Surrogate-model predictions

Within surrogate HSE06, Na on Hf's site next to interstitial Be in HfO2 (Pca21) is found to have a binding energy (positive if they attract) (Na_Hf(0) + Be_i(+2) → Na_Hf–Be_i(+2)) of 0.62 eV.